formula	space group	theory	high-frequency polarizability α$_{∞}$ [Å³ per formula unit]
Ba2 Ni1 O12 Te3	R$\bar{3}$m	ML-HSE	28.2
F6 Mn1 Zn2	R3	ML-r2SCAN+U and HSE06	8.0